In place of calculations or measurements, all entries below give a machine-learned model's estimate of what the named method would yield. Some random noise has been added.

[surrogate HSE06] The neutral-pair binding energy for substitutional Hf on the Ge site next to one Br atom in place of a host Ge atom in Ge (Fd-3m) is 1.9 eV.
The surrogate HSE06 defect-pair binding energy for As on the Si sublattice as a nearest neighbour of a single Na atom replacing Si in Si (Fd-3m) (remark: all defects neutral) is 2.4 eV.
For the neutral complex binding energy for the nearest-neighbour pair of Pt on the Ge sublattice and the Hf_Ge substitutional defect in Ge, the surrogate HSE06 value is about 1.3 eV.
As for SiC (P63mc) with a single B interstitial sitting right next to an extra Zn atom between lattice sites (remark: all defects neutral), the defect-pair binding energy with surrogate HSE06 comes out at about 0.8 eV.
The predicted binding energy (neutral pair relative to its separate neutral parts, positive if bound) for a defect pair in zinc-blende ZnSe with a single O atom replacing Se next to an extra Li atom between lattice sites, using surrogate HSE06, is 0.9 eV.
Density functional theory with surrogate HSE06 puts the pair stabilization energy (energy saved by combining two neutral defects into a neutral complex) for an extra Ru atom between lattice sites with the Ti_i defect as its nearest neighbour in 4H-SiC at 2.53 eV.
Next is the Yb3Ge5 (AlB2 type with ordered vacancies)/Si(111) interface with interstitial W (remark: an idealized interface), where surrogate r2SCAN puts the energy of segregation (dopant at the optimal interface site minus dopant in the semiconductor) at -1.1 eV.
Estimated binding energy (neutral pair relative to its separate neutral parts, positive if bound) for a pair of adjacent defects in GeO2 (P42/mnm) comprising the Ru-on-Ge substitution and As at a site normally held by O (surrogate HSE06): 1.3 eV.
Applied to a single S interstitial immediately neighbouring interstitial Ti in zinc-blende AlAs, surrogate HSE06 gives the pairing energy (isolated neutral defects minus neutral pair, positive if bound) as 1.9 eV.
Question: For the first-neighbour pair formed by interstitial Pd and interstitial Ni in germanium (remark: all defects neutral), what is the pair binding energy in surrogate HSE06? Answer: 0.8 eV.
